Neural-network predictions for known or invented materials (not calculations)

We ran ML-r²SCAN on TaPt3 on CdZnTe2(001) and found that its interfacial energy per unit area (γ_int) is 1.14 J m-2.
When Ta-Sr-Hf-Si-O glass (cation ratio Ta:Sr:Hf:Si = 62:23:10:5) is calculated with ML-r2SCAN with HSE06's shift (remark: a learned potential made the glass; this method failed a lab check), the estimated band gap energy by the Tauc method is 4.89 eV.
When the interface between Cu3Au (111) and anti-anatase-structured Mo2N (100) is calculated with ML-r2SCAN+rVV10 (remark: this method failed a lab check), the work of interfacial separation per unit area is 2.90 J m-2.
We ran ML-r²SCAN on amorphous SiO2/HfO2 with an oxide layer of 75% Nb and 25% Ti (remark: a learned potential made the glass; this method failed a lab check; the HfO2 is largely crystalline) and found that its threshold voltage shift ΔVth is -0.198 V.
We ran ML-r2SCANh on rhombohedral UCrO6 (R-3) (remark: without LO-TO splitting) and found that its highest phonon wavenumber at q = 0 (without LO–TO splitting) is 1002 cm-1.
We ran ML-r2SCAN+rVV10 on amorphous Sn37In28Sr19Ga16 oxide (remark: a learned potential made the glass) and found that its elastic modulus (E) is 99 GPa.
We ran ML-r2SCAN+rVV10 on Pd(001) on CaWO4(112) (scheelite structure) (remark: this method failed a lab check) and found that its work of interfacial separation per unit area is 0.80 J m-2.
When interstitial Se in Er2Co2TeSeS3 (Pmc21) is calculated with ML-HSE (remark: further charges may be stable; 4f levels left out), the ε(0/−) − Ev is 1.13 eV.
We ran ML-r2SCAN+U on orthorhombic NaVCu2F6 (Cmcm) and found that its average electron effective mass is 18.1 m_0.
When cubic CsYbO3 (Pm-3m) is calculated with ML-r²SCAN, the shear modulus G is 56 GPa.
When tetragonal La3Sn3GePt20Rh (P4/mmm) is calculated with ML-r²SCAN, the estimated VBM–CBM gap is 0.00 eV.
We ran ML-r2SCAN+rVV10 on monolayer PtTe2 on W(111) and found that its unrelaxed separation energy per unit area is 2.94 J m-2.